Throughout this document, values are a machine-learned model's estimates of what the named functional would produce, not calculations or measurements. Some random noise has been added.

The ML-r2SCAN number for the relaxed work of separation (impurity left on the energetically preferred surface) of the interface between Y(0001) and Ta₂C(011̄1) containing 7.2 atoms/nm² of zirconium (remark: not checked against measurements) is 2.1 J/m2.
If ML-r2SCAN is used for a single zinc atom replacing Si sitting between the NbC (rock salt) film and the Si(100) surface (remark: an idealized interface), the resulting energy of segregation (dopant at the optimal interface site minus dopant in the semiconductor) is -1.2 eV.
Our ML-HSE06 estimate of the E_bind (neutral pair from neutral constituents, > 0 is attractive) for a platinum–phosphorus defect pair (PtB–PB) in zinc-blende boron arsenide is 1.00 eV.
According to ML-HSE06, the complex binding energy (energy cost of separating the pair) for neutral defects for a Li interstitial defect paired with a N interstitial defect in silicon (Si) equals 1.53 eV.
When a complex of one vacancy and one S and one Sn on adjoining lattice sites in diamond-cubic Ge (Fd-3m) is treated with ML-HSE06, the total neutral-cluster binding energy is about 2.7 eV.
The best-site segregation energy (interface minus semiconductor interior) obtained with ML-r2SCAN for one zinc atom in an interstitial position at the Si(100) face beneath a layer of Ni₃Sb (remark: an idealized interface) is -2.7 eV.
Modelling the Ag(111)-on-ZrO2-terminated BaZrO₃(001) interface carrying 11.4 atoms of sulfur per square nanometre (remark: this method failed a lab check: a work of adhesion's change between two substrates) with ML-r2SCAN+rVV10, one finds that the relaxed work of adhesion is 0.73 J/m2.
Our ML-r2SCAN+rVV10 estimate of the work of adhesion (energy per area to part the interface into relaxed surfaces, leaving the impurity where the energy is lower) for the interface between Ti(0001) and WC-terminated W₂C(110) containing 13.8 atoms/nm² of hydrogen (remark: this method has passed no lab check, and failed one on pairs that react) is 4.02 J/m2.
The ML-HSE06 prediction for the interstitial-to-cluster binding energy of an extra carbon atom between lattice sites attached to the C3V complex in diamond cubic Si (Fd-3m, #227) (remark: all defects neutral) is 2.9 eV.
ML-r2SCAN segregation energy (best interface site versus semiconductor bulk, negative values favour pile-up) for interstitial scandium at an interface site in the a-PrYO₃/Ge(100) stack (remark: an idealized interface; a learned potential made the glass): -3.54 eV.
Property: relaxed film-substrate work of separation; system: Ir(001) in contact with Li₂CO₃(001) across an interface containing an amount of manganese equivalent to 0.20 ML (remark: this method failed a lab check: a work of adhesion's change between two substrates); ML-r2SCAN+rVV10 value: 1.0 J/m2.
